formula; space group; functional; plasma frequency along the direction where it is highest [eV]
Mn2ScYSi2C; Cm; ML-r²SCAN; 2.33
Zn3SiNi20Ag12; Imma; ML-r²SCAN; 4.26